These calculated values have been blurred a little, so none is exact

| Formula | Space group | System | Method | Remark | Result |
|---|---|---|---|---|---|
| monoclinic HfO2 | - | complex of a single W atom replacing Hf and one La atom in place of a host Hf atom at nearest-neighbour separation | approximate HSE06 | - | reaction energy gain for La_Hf(-1) + W_Hf(+1) → La_Hf–W_Hf(0) 0.38 eV |
| 4H-SiC | P63mc | complex of a P_C substitution and Si at a C site | approximate HSE06 | - | E(+2/+1) − E_VBM -0.04 eV |
| wurtzite GaN | - | Ca_Ga substitutional defect as a nearest neighbour of Si substituting for Ga | approximate HSE06 | - | binding energy of the 0 complex 0.72 eV |
| β-Si3N4 | - | missing N atom | approximate HSE06 | - | E(0/-1) − E_VBM 3.28 eV |
| monoclinic ZrO2 | P21/c | Sr occupying one Zr site directly beside C occupying one O site | approximate HSE06 | C_O–Sr_Zr(+4) is lower with its parts further apart; the host may rearrange around C_O–Sr_Zr(+4); C_O–Sr_Zr(+4) may not be converged; C_O(+6) may not be converged | energy released by the reaction C_O(+6) + Sr_Zr(-2) → C_O–Sr_Zr(+4) 2.92 eV |
| silicon | - | interstitial F beside a F_i interstitial | approximate HSE06 | - | location of ε(+2/0) above the valence band edge -0.36 eV |
| θ-Al2O3 | C2/m | V_O vacancy | approximate HSE06 | - | ε(0/-1) measured down from the conduction band edge -0.26 eV |